Machine-learning estimates, not calculations

Compound  Functional  Remark  Work of separation [J/m²]
R-3c Ni3C(10-14) on P63/mcm Zr5Al3C(10-10)  ML-estimated r2SCAN+rVV10  -  4.58
Pm-3n V3Si(100) on C2/m Ga2O3(100)  ML-estimated r2SCAN+rVV10  this method failed a lab check: work of separation  1.4
orthorhombic Nb₂B₃(010) deposited on tetragonal BaSe₃(001)  ML-estimated r2SCAN+rVV10  this method failed a lab check: work of separation  2.77
hexagonal Ti₂AlC(0001) deposited on tetragonal Ga₂Te₅(100)  ML-estimated r2SCAN+rVV10  this method failed a lab check: work of separation  2.73
cubic ScPt₃(100) deposited on trigonal Co₂AlSi₂(011̄1)  ML-estimated r2SCAN+rVV10  -  4.4
orthorhombic Sr₂Nb₂O₇(010) deposited on orthorhombic LaInO₃(100)  ML-estimated r2SCAN+rVV10  -  1.26
Pb(111)/MoSi-terminated Mo₃Si(001)  ML-estimated r2SCAN+rVV10  this method has passed no lab check, and failed one on pairs that react  1.8
tetragonal Mo₅Si₃(100) deposited on tetragonal Nb₅Si₃(100)  ML-estimated r2SCAN+rVV10  -  5.96
P63/mmc Nb2GaC(0001) on P21/c Pt5Se4(001)  ML-estimated r2SCAN+rVV10  -  3.38
tetragonal Cu₂CdSnTe₄(001) deposited on cubic ScAuSn(100)  ML-estimated r2SCAN+rVV10  -  1.74
hexagonal WN(101̄0) deposited on cubic LiCl(100)  ML-estimated r2SCAN+rVV10  this method failed a lab check: work of separation  0.27
cubic Pd(111) deposited on cubic V₃Sb(110)  ML-estimated r2SCAN+rVV10  -  5.31
tetragonal TmOI(001) deposited on rhombohedral CaSnO₃(101̄4)  ML-estimated r2SCAN+rVV10  -  0.29
hexagonal VP(101̄0) deposited on cubic GaSb(110)  ML-estimated r2SCAN+rVV10  this method failed a lab check: work of separation  1.3
Fm-3m Fe3Al(100) on P63/mmc Ti(0001)  ML-estimated r2SCAN+rVV10  -  4.49
P6/mmm LaGa2(0001) on P21/c MoO2(100)  ML-estimated r2SCAN+rVV10  -  2.6
tetragonal Ti₅Te₄(110) deposited on tetragonal TiGa₃(001)  ML-estimated r2SCAN+rVV10  -  1.54
hexagonal Ti₂InN(101̄0) deposited on rhombohedral PtCoO₂(112̄0)  ML-estimated r2SCAN+rVV10  -  2.46
cubic Y₂C₃(110) deposited on tetragonal W₅Si₃(110)  ML-estimated r2SCAN+rVV10  -  2.78
C2/m Ni3Sn4(001) on P63/mmc Mg(0001)  ML-estimated r2SCAN+rVV10  -  1.62
cubic Pt(100) deposited on orthorhombic LaInO₃(001)  ML-estimated r2SCAN+rVV10  this method failed a lab check: work of separation  2
cubic MgO(100) deposited on tetragonal Cu₂CdSiTe₄(001)  ML-estimated r2SCAN+rVV10  -  0.52
P63/mmc Li3As(10-10) on R-3m RbLuS2(10-14)  ML-estimated r2SCAN+rVV10  -  0.54
monoclinic TaTe₂(201̄) deposited on cubic LaMg(111)  ML-estimated r2SCAN+rVV10  -  1.56
cubic ScPt₃(111) deposited on rhombohedral Y₂C(0001)  ML-estimated r2SCAN+rVV10  -  3.69
hexagonal Mg(101̄0) deposited on orthorhombic Ti₆Ge₅(010)  ML-estimated r2SCAN+rVV10  -  1.72
tetragonal TiAl(001) deposited on cubic AlP(111)B  ML-estimated r2SCAN+rVV10  this method failed a lab check: work of separation  3.74
cubic CoSi(110) deposited on cubic BN(110)  ML-estimated r2SCAN+rVV10  this method failed a lab check: work of separation  1.64
cubic Ni₃Ge(100) deposited on cubic HfRu(110)  ML-estimated r2SCAN+rVV10  -  5.03
tetragonal Nb₅Se₄(100) deposited on orthorhombic MoGe₂(001)  ML-estimated r2SCAN+rVV10  -  1.83
hexagonal MnBi(101̄0) deposited on hexagonal SrAs(101̄0)  ML-estimated r2SCAN+rVV10  this method failed a lab check: work of separation  1.11
orthorhombic Pt₂Ge₃(100) deposited on tetragonal Pr₂O₂Te(101)  ML-estimated r2SCAN+rVV10  this method failed a lab check: work of separation  1.21